Surrogate-model predictions

| crystal | space group | case | method | result |
|---|---|---|---|---|
| GeO2 | P3121 | +1 state of Mo_i, α-quartz | estimated r2SCAN | hopping barrier for long-range diffusion 0.77 eV |
| AlAs | F-43m | +1 state of the interstitial Ta atom, zinc-blende | estimated r2SCAN | kinetic barrier to long-range diffusion 1.7 eV |
| Al2O3 | C2/m | migration of interstitial scandium, θ-phase, charge +3 | ML-HSE06 | migration barrier 1.07 eV |
| hafnon, HfSiO4 | - | diffusing S interstitials, q = 0 | ML-r2SCAN | energy barrier for diffusion (excluding formation) 0.55 eV |
| SiC | P63mc | As in interstitial configuration with charge +1, 4H | ML-predicted r2SCAN | migration enthalpy 2.31 eV |
| Pt | - | O_Pt with a neighbouring V_Pt, fcc | ML-r2SCAN | kinetic barrier to long-range diffusion 0.88 eV |
| cubic BN | - | Ru interstitial, q = +1 | estimated r2SCAN | migration barrier 1.73 eV |
| ZnO | P63mc | interstitially diffusing Au in charge state -1, wurtzite | ML-estimated r2SCAN | migration energy 0.94 eV |
| ZrO2 | - | substitutional Cl on the O sublattice diffusing with a O vacancy carrying total charge +3, tetragonal | ML-r2SCAN | rate-limiting migration barrier 1.41 eV |
| ZrSiO4 | - | interstitial Ni [+1], zircon-type | estimated HSE06 | migration barrier 0.35 eV |
| ZnS | F-43m | vacancy-assisted Ti on Zn sites (with V_Zn) with charge -1, zinc-blende | estimated r2SCAN | migration energy 1.6 eV |
| SnO2 | - | Sb_i with charge +1, rutile | ML-r2SCAN | rate-limiting migration barrier 0.92 eV |